Sr5Ca2AsPd12 in Cmmm
functional: ML-r²SCAN
plasma frequency ωp: 2.7 eV

Cr in Im-3m, dilute P solute
functional: ML-r²SCAN
solution energy E_sol (elemental solute reference): -0.1 eV